Estimated by a model fitted to DFT

bulk 2H-MoS2, Ta atom at an interstitial site with charge +2 by surrogate HSE06 => migration barrier 1.57 eV
bixbyite Y2O3, +2 state of the Hf interstitial by ML-estimated r2SCAN => migration barrier 2.1 eV
CdTe, Sn in interstitial configuration [+2], zinc-blende by ML-r2SCAN => migration enthalpy 0.89 eV
Ga2O3, +2 state of the C interstitial, β-phase by ML-r2SCAN => migration barrier 1.14 eV
rhombohedral YOF, Ru_int(+2) by ML-estimated HSE06 => energy barrier for diffusion (excluding formation) 2.05 eV
AlAs in F-43m, mobile interstitial Ga [+3], zinc-blende by ML-predicted r2SCAN => energy barrier for diffusion (excluding formation) 1.24 eV
α-quartz SiO2, Te interstitial in charge state 0 by surrogate r2SCAN => migration barrier 0.61 eV
La2O3, Sn interstitial with charge +2, hexagonal by ML-estimated r2SCAN => rate-limiting migration barrier 1.23 eV
bixbyite Sc2O3, mobile interstitial Cu [+2] by ML-predicted r2SCAN => diffusion barrier 1.15 eV
3C-SiC, C-site Au with an adjacent C vacancy with charge +1 by surrogate r2SCAN => hopping barrier for long-range diffusion 5.02 eV
ZnS in F-43m, migration of interstitial gallium, zinc-blende, charge +1 by estimated r2SCAN => migration enthalpy 1.01 eV
ZnSe, Si interstitial carrying total charge -2, zinc-blende by ML-r2SCAN => migration enthalpy 0.93 eV
MgO in Fm-3m, Cr migration by the interstitial mechanism, rock-salt, charge +2 by ML-estimated r2SCAN => diffusion barrier 0.68 eV
WSe2 in P63/mmc, migration of interstitial hafnium, bulk 2H, charge +4 by surrogate r2SCAN => diffusion barrier 1.56 eV
orthorhombic YF3, interstitial Zr atom in the +2 charge state by ML-HSE06 => migration barrier 1.71 eV
HfSiO4 in I41/amd, Sb migration by the interstitial mechanism, zircon-type, charge +5 by ML-predicted r2SCAN => rate-limiting migration barrier 1.93 eV
zinc-blende GaSb, W in interstitial configuration carrying total charge +2 by ML-r2SCAN => migration barrier 1.24 eV
germanium, diffusing Ni interstitials with charge +2 by estimated r2SCAN => rate-limiting migration barrier 0.43 eV
cuprite Cu2O, Mo atom at an interstitial site carrying total charge +2 by surrogate HSE06 => migration barrier 0.94 eV
rhombohedral LiTaO3, +2 state of Mn in interstitial configuration by ML-r2SCAN => rate-limiting migration barrier 1.54 eV
monoclinic ZrO2, C_Zr bound to a nearest-neighbour Zr vacancy [-4] by ML-predicted HSE06 => activation energy for migration 3.57 eV
SiGe, mobile interstitial Mg in charge state 0, ordered zinc-blende by surrogate r2SCAN => migration barrier 1.41 eV
TiC in Fm-3m, Sc on Ti moving with a neighbouring V_Ti, rock-salt by ML-r2SCAN => hopping barrier for long-range diffusion 4.95 eV
litharge-type SnO, mobile interstitial Re [+1] by ML-r2SCAN => activation energy for migration 1.33 eV
BAs in F-43m, migration of interstitial calcium, zinc-blende, charge +2 by ML-predicted HSE06 => kinetic barrier to long-range diffusion 2.31 eV
TiO2 in I41/amd, vacancy-assisted Cl on O sites (with V_O) carrying total charge +1, anatase by ML-predicted r2SCAN => rate-limiting migration barrier 2.75 eV
Al2O3 in C2/m, migration of interstitial P, θ-phase, charge +3 by ML-estimated r2SCAN => migration barrier 1.84 eV
GeO2 in P42/mnm, migration of interstitial S, rutile, charge +2 by estimated HSE06 => rate-limiting migration barrier 1.57 eV